Estimates, from a fitted model

# ML-estimated volume per atom [Å³]; ML-estimated temperature of fusion [K]; ML-estimated thermal conductivity [W m⁻¹ K⁻¹]; ML-estimated thermal expansion coefficient [10⁻⁶/K]
AuNi2Sn is 14.38 1297 43.5 15
LiDyP3.76C0.24O12 is 12.56 1184 2.03 13
Ba1.812H2.618Br0.75I0.25 is 22.5 1100 1.66 21
Nb4GeSe8 is 21.4 1631 1.38 12
P42nm Ba4NaSc2B8Br3O18 is 14.52 1485 1.69 15
YBrO is 20.2 1657 3.88 17
TbPSe4 is 26.4 1204 1.63 12
P21/c K0.3Li0.7CoHSO5 is 10.60 928 2.16 16
BaCaV4Ge4O4 is 15.27 1674 2.37 13
Cs2CaAs2O7 is 18.12 1284 1.36 20
NaZnAsO4 is 14.01 1155 2.69 13
Ag4Bi3Br13O36 is 16.18 566 0.82 26
Al5Si3 is 18.01 939 46.5 14
Rb2Al2P3 is 26.8 1354 2.36 19
RbCd2ReS6 is 25.5 1066 1.04 17
Lu2SeO6 is 12.20 1847 3.99 7.9
SrErFeCuO5 is 12.05 1758 4.16 13
Cs2TiAgCl6 is 28.5 798 0.436 29
MnBrO is 19.10 1038 3.08 17
I4/mcm V5GaB2 is 11.68 1998 26.7 9
Li2La2Ge3CO12 is 12.44 1440 1.88 12
TbVS4 is 21.8 1445 2.22 10
P212121 Cs2ZnZr3Se8 is 29.6 1366 0.64 19
C2/c Li5AgSn2S7 is 20.5 1019 1.45 15